# Approximate values from a learned model for materials that may not exist (not first-principles results)

With ML-RPBE, we obtain for the (100) surface of BaO in Fm-3m an adsorption energy of H by RPBE of 0.49 eV.
With ML-DFT-r2SCAN, we obtain for the (010) surface of Sn4Se3S in Pmn21 an adsorption energy of CO by r2SCAN of -0.18 eV.
Calculations on Mn3Pt(0001) surface in P-6m2 with ML-BEEF-vdW, on RPBE's structures yield an adsorption energy of H by BEEF-vdW of -0.47 eV.
With an ML model of the study of adsorption in HSE06+D4 (starting from r2SCAN's structures), we obtain for Sr2CoHfO6(001) surface in P4/mmm an adsorption energy of O by HSE06+D4 of 2.85 eV.
Calculations on SrSn5(112) surface in Immm with ML-RPBE yield an adsorption energy of CO by RPBE of -0.28 eV.
Calculations on Zr3Ga2Si4(001) surface in C2 with ML-RPBE yield an adsorption energy of H by RPBE of -0.06 eV.
Calculations on the (0001) surface of Sb2Te2Se in R-3m with ML-RPBE yield an adsorption energy of C by RPBE of 4.80 eV.
With ML-RPBE, we obtain for Pt(110) surface in Im-3m an adsorption energy of N by RPBE of 0.75 eV.
Calculations on NdRh3Sn2(101) surface in Imma with ML-DFT-r2SCAN yield an adsorption energy of H by r2SCAN of -0.85 eV.
Calculations on Ca2ZnAl(10-12) surface in P-3m1 with ML-RPBE yield an adsorption energy of N by RPBE of -1.10 eV.
With an ML model of the study of adsorption in HSE06 (starting from r2SCAN's structures), we obtain for BaB6P4(100) surface in Pa-3 an adsorption energy of S by HSE06 of -1.40 eV.
Calculations on K6BaCdTeP4(111) surface in P-1 with ML-RPBE yield an adsorption energy of C by RPBE of 3.94 eV.
Calculations on Sn6Se4OS(001) surface in Cm with an ML model of the study of adsorption in HSE06+D4 (starting from r2SCAN's structures) yield an adsorption energy of H by HSE06+D4 of 0.60 eV.
With an ML model of the study of adsorption in HSE06 (starting from r2SCAN's structures), we obtain for NaCuZnSiS4(100) surface in P2_1/c an adsorption energy of CO by HSE06 of -0.30 eV.
Calculations on Ta2AlGa(111) surface in P4/mmm with ML-DFT-r2SCAN yield an adsorption energy of CO by r2SCAN of -2.29 eV.
Calculations on the (010) surface of Sr8AuN2 in C2/m with ML-DFT-r2SCAN yield an adsorption energy of H by r2SCAN of -0.88 eV.
Calculations on YNi3Zn9(001) surface in C2/m with ML-RPBE yield an adsorption energy of CO by RPBE of -1.25 eV.
Calculations on the (10-1) surface of Mg2In2Te5 in C2 with ML-RPBE yield an adsorption energy of CO by RPBE of -0.34 eV.
With ML-DFT-r2SCAN, we obtain for NdPt2AlSi(001) surface in P4/nmm an adsorption energy of H by r2SCAN of -0.56 eV.
With ML-RPBE, we obtain for Sr3Zn19Pt3Au12(01-114) surface in R-3m an adsorption energy of H by RPBE of -0.11 eV.
With an ML model of the study of adsorption in HSE06+D4 (starting from r2SCAN+rVV10's structures), we obtain for SmCuS2(001) surface in Cccm an adsorption energy of CO by HSE06+D4 of -0.64 eV.
Calculations on ThAsCl(001) surface in P4/nmm with an ML model of the study of adsorption in HSE06+D4 (starting from r2SCAN's structures) yield an adsorption energy of NH3 by HSE06+D4 of -0.76 eV.
With ML-RPBE, we obtain for Sc4SeS4(011) surface in P-1 an adsorption energy of CO by RPBE of -0.51 eV.
With ML-RPBE, we obtain for AuPd3Sb4(011) surface in Pm an adsorption energy of N by RPBE of 1.94 eV.